Machine-learning estimates for known or invented materials:

[ML-r2SCAN] cubic AlMg₂(111) surface (Fd3̄m, #227): work function φ = 3.73 eV